Machine-learning estimates, not calculations

alpha-quartz SiO2 in P3221, nearest-neighbour configuration of interstitial Na and the Re-on-Si substitution; estimated HSE06; stabilization energy of the pair in Re_Si(+3) + Na_i(+1) → Re_Si–Na_i(+4): -2.08 eV
GaN, S substituting for N neighboring vanadium at an interstitial site; ML-DFT-HSE06; binding energy (positive if they attract) (S_N(+1) + vanadium_i(+3) → S_N–vanadium_i(+4)): -1.6 eV
θ-Al2O3, substitutional Re on the Al sublattice beside Na substituting for Al; ML-estimated HSE06; binding energy of the 0 complex: 2.19 eV
o-HfO2 in Pca21, complex of Cu substituting for Hf and a Sr_Hf substitution; ML-HSE06; energy lowering upon pairing, Cu_Hf(-1) + Sr_Hf(0) → Cu_Hf–Sr_Hf(-1): 1.57 eV
β-Ga2O3, complex of a Hf atom occupying a Ga site and a P atom occupying an O site; ML-estimated HSE06; binding energy (positive if they attract) (Hf_Ga(+1) + P_O(-1) → Hf_Ga–P_O(0)): 0.08 eV
rhombohedral LaAlO3 in R-3c, Nb replacing a La atom next to P in place of one O atom; estimated HSE06; pair binding energy (Nb_La(+1) + P_O(-1) → Nb_La–P_O(0)): 1.04 eV
4H-SiC, Ag at a Si site next to substitutional Be on the Si sublattice; ML-HSE06; binding energy (positive if they attract) (Fermi level at the valence band's top): 0.91 eV
fluorite CeO2, nearest-neighbour configuration of the Be_i defect and C substituting for O; ML-estimated HSE06; neutral binding energy: 2.7 eV